Task: estimate the ML-r2SCAN+rVV10 result for Os(0001) on Hf-ended HfB2(0001) (aluminium diboride structure) (remark: this method failed a lab check).
Answer: work of separation 5.93 J/m²